Task: estimate the ML-DFT-r2SCAN result for a (11-20) slab of niobium platinum lead oxide (Nb$_2$PtPb$_5$O$_{12}$) (P3, No. 143).
Answer: surface energy γ 0.55 J m⁻²

Task: estimate the ML-DFT-r2SCAN result for the (10-16) surface of Ti2GeTe (P63/mmc).
Answer: surface energy γ 1.06 J m⁻²

Q: What does ML-r2SCAN+U give for the (111) surface of Cs12Cu5V6O24 (P-1)?
A: The surface energy γ is 0.23 J m⁻².

Q: What does ML-r2SCAN+rVV10 give for a (100) slab of niobium tetraiodide (NbI$_4$) (C2/m, No. 12)?
A: The surface energy γ is 0.16 J m⁻².

Task: estimate the ML-DFT-r2SCAN result for the (100) surface of Mg3CaTe4 (Pmn21).
Answer: surface energy γ 0.34 J m⁻²

Q: What does ML-r2SCAN+rVV10 give for the (001) surface of InGa3 (I-42d)?
A: The surface energy γ is 0.71 J m⁻².

Q: What does ML-r2SCAN+rVV10 give for the (112) surface of Rb2PdTe2 (Immm)?
A: The surface energy γ is 0.43 J m⁻².

Task: estimate the ML-DFT-r2SCAN result for a (11-20) slab of gadolinium nickel aluminum sulfide (Gd$_3$NiAlS$_7$) (P6$_3$, No. 173).
Answer: surface energy γ 0.81 J m⁻²

Q: What does ML-r2SCAN+rVV10 give for Ag$_4$Mn$_2$K$_2$Br$_3$Cl$_9$ (2-10) (P-1, No. 2)?
A: The surface energy γ is 0.28 J m⁻².

Task: estimate the ML-DFT-r2SCAN result for the (021) surface of ZnAuF3 (Pmmm).
Answer: surface energy γ 0.37 J m⁻²

Q: What does ML-DFT-r2SCAN give for intermetallic Sc$_2$TiBa$_3$ (10-1) (C2/m, No. 12)?
A: The surface energy γ is 0.38 J m⁻².

Task: estimate the ML-DFT-r2SCAN result for the (001) surface of Y16MgAl47 (I4/mmm).
Answer: surface energy γ 1.29 J m⁻²